Predictions of a model fitted to DFT for real and hypothetical materials.

Q: What does ML-HSE06 give for the (0001) surface plane of Ba6SrO7 (space group #148) (from the bulk band edges)?
A: The IP is 3.28 eV.

Task: estimate the ML-r2SCAN+rVV10 result for the BeTe(110) (F-43m)/RbBr(110) (Fm-3m) interface (remark: this method failed a lab check).
Answer: separation work 0.30 J m⁻²